Within ML-r2SCAN+rVV10, Ba12NiSi3As20 in Pm (at 300 K) is found to have a median relaxation time τ of the heat carriers of 13.1 ps. Within ML-r2SCAN+rVV10 shifted to the HSE06 gap, C13H12Br2P4SePb in P-1, triclinic is found to have an optical birefringence (λ → ∞) of 0.206.